Ag<sub>7</sub>Cd<sub>8</sub>Co<sub>4</sub>Sm<sub>7</sub> (C2/m, No. 12) was studied in ML-DFT (r2SCAN), where its real part of the relative permittivity at 633 nm equals -5.5.
Within ML-DFT (r2SCAN), Ca<sub>3</sub>Ge<sub>2</sub>Si<sub>3</sub>Sn<sub>2</sub>Zn<sub>3</sub> (P-3m1, No. 164) is found to have a real part of the relative permittivity at 633 nm of 19.1.
Within ML-DFT (r2SCAN), AuGeZr (Pnma, No. 62) is found to have a real part of the relative permittivity at 633 nm of 7.5.
GePdRuSc (F-43m, No. 216) was studied in ML-DFT (r2SCAN), where its real part of the relative permittivity at 633 nm equals 6.1.